Estimates for ideal, clean interfaces

Q: What does ML-predicted r2SCAN+rVV10 give for CaPdF$_{6}$(01$\bar{1}$2) (R$\bar{3}$) with a GaPO$_{4}$(10$\bar{1}$0) (P3$_{1}$21) overlayer?
A: The work of separation (WoS) is 0.59 J/m^2.